1. AlAs/In0.75Al0.25P on InP(110): ML-HSE06 + SOC (remark: this method failed a lab check) valence band offset (AlAs relative to In$_{0.75}$Al$_{0.25}$P) 0.1 eV
2. trigonal CuTi$_{2}$SbO$_{6}$ (space group P31m, #157): ML-r2SCAN+rVV10 estimated energy band gap 1.2 eV
3. monoclinic SrAuGaSe$_{3}$ (space group C2/m, #12): ML-r2SCANh estimated energy band gap 1.5 eV
4. tetragonal LiHF$_{2}$ (space group I4/mcm, #140): ML-r2SCAN meta-GGA hole effective mass m$_{p}$* 4 m_e
5. hexagonal Y$_{3}$Mg$_{7}$Rh (space group P6$_{3}$/mmc, #194): ML-r2SCAN meta-GGA (remark: without LO-TO splitting) highest-frequency Γ mode without LO–TO splitting 302 cm-1
6. trigonal BaMg$_{2}$O$_{3}$ (space group P$\bar{3}$m1, #164): ML-r2SCAN meta-GGA electronic dielectric permittivity ε$_{el}$ (r2SCAN meta-GGA) 3.9
7. MgGa$_{2}$O$_{4}$(001) with a K(110) overlayer: ML-r2SCAN+rVV10 with HSE06 band edges electron barrier height 0.2 eV
8. triclinic Sn$_{4}$Se$_{3}$S (space group P$\bar{1}$, #2), S_Se–Se_S double antisite, charge: 0: ML-r2SCAN+rVV10 defect formation energy E$_{form}$ of a closely spaced antisite pair 0.0 eV
9. crystalline Ti$_{3}$HfN$_{4}$ electrode on a-HfO$_{2}$: ML-r2SCAN meta-GGA (remark: a learned potential made the glass; this method failed a lab check) effective work function 3.6 eV
10. monoclinic Ca$_{8}$Rh$_{2}$Au$_{3}$ (space group C2/m, #12), neutral vacancy on the rhodium sublattice, Rh-rich: ML-r2SCAN meta-GGA ΔE$_{f}$ 0.7 eV
11. orthorhombic Sr$_{3}$Ta$_{2}$Te$_{2}$O$_{12}$ (space group Pbam, #55), at 300 K: ML-r2SCAN meta-GGA lattice contribution to thermal conductivity in the isotopically pure limit 1.6 W/(m·K)
12. monoclinic K$_{2}$CeYSe$_{4}$ (111) (space group P2/m, #10), from the bulk band edges: ML-HSE06 hybrid DFT ionisation energy 4.4 eV
13. Fe7AlO12 (space group C2/c), In on Al's site: ML-HSE06 hybrid DFT (remark: further charges may be stable) trap level E$_{t}$ − E$_{v}$ (+/0) 0.1 eV
14. trigonal Ga$_{3}$AlTe$_{4}$ (space group P3m1, #156): ML-r2SCAN+rVV10 hole effective mass m$_{p}$* 0.4 m_e
15. V-terminated V$_{3}$Si(111) with an AgMg(110) overlayer: ML-r2SCAN+rVV10 (remark: this method failed a lab check) separation work 2.5 J m⁻²
16. Si/ZnSe$_{0.6875}$Te$_{0.3125}$ heterojunction on a (110) GaAs substrate: ML-HSE06 + SOC (remark: this method failed a lab check) conduction band offset (ZnSe$_{0.6875}$Te$_{0.3125}$ relative to Si) 0.5 eV
17. tetragonal Sr$_{4}$Al$_{4}$Bi$_{7}$ (001) (space group P$\bar{4}$2m, #111): ML-r2SCAN meta-GGA work function Φ 4.0 eV
18. NaPtAsS2 (space group Pca21): ML-r2SCAN meta-GGA CBM effective mass 0.5 m_e
19. triclinic Rb$_{3}$Sb$_{4}$OCl$_{6}$F$_{7}$ (space group P1, #1): ML-HSE06 hybrid DFT (remark: without LO-TO splitting) highest-frequency Γ mode without LO–TO splitting 706 cm-1
20. CdCl$_{2}$(0001) [R$\bar{3}$m]/Sc$_{2}$Se$_{3}$(111) [Fddd] interface: ML-r2SCAN+rVV10 with HSE06 band edges valence band offset (CdCl$_{2}$ relative to Sc$_{2}$Se$_{3}$) -3.3 eV
21. rhombohedral Be$_{3}$CdTe$_{8}$ (space group R$\bar{3}$, #148): ML-HSEsol static ε$_{r}$ 16
22. As$_{19}$Ge$_{25}$Se$_{30}$Te$_{26}$ glass: ML-r2SCAN+D3 (remark: a learned potential made the glass) energy of formation per atom 0.0 eV atom⁻¹
23. Hf$_{0.5}$Zr$_{0.33}$Si$_{0.17}$O$_{2}$ glass: ML-r2SCAN+rVV10 (remark: a learned potential made the glass) density 6.9 g/cm^3
24. tetragonal BeCoGaO$_{4}$ (space group P4$_{1}$22, #91): ML-r2SCAN, quasi-harmonic to first order average linear CTE at 300 K (r2SCAN) 5 10⁻⁶/K
25. tetragonal HfZr$_{9}$In$_{2}$ (211) (space group P4/mmm, #123): ML-RPBE RPBE ΔE$_{ads}$(*Cl) -2.7 eV
26. Cu2MgGeSeS3 (space group Cm): ML-r2SCAN meta-GGA static ε$_{r}$ 10
27. In$_{0.625}$Ga$_{0.375}$As/GaP heterojunction on a (001) InAs$_{0.25}$P$_{0.75}$ substrate: ML-HSE06 + SOC (remark: this method failed a lab check) conduction band offset (GaP relative to In$_{0.625}$Ga$_{0.375}$As) 0.4 eV
28. RbYCdS3 (space group Cmcm): ML-r2SCAN and r2SCAN+rVV10 ε$_{∞}$ 4.5
29. ScSi/AlN(000$\bar{1}$) interface: ML-r2SCAN with HSE06 band edges (remark: this method failed a lab check) electron barrier height 2.5 eV
30. CdAl4As4S (space group Cm), (11-2) surface: ML-r2SCAN+rVV10 ionisation energy 5.7 eV
31. H dissolved in Co (hcp) at 550 K: ML-r2SCAN meta-GGA Gibbs free energy of grain boundary segregation -0.2 eV
32. tetragonal SrAu$_{5}$In (001) (space group I$\bar{4}$m2, #119): ML-r2SCAN meta-GGA work function Φ 4.3 eV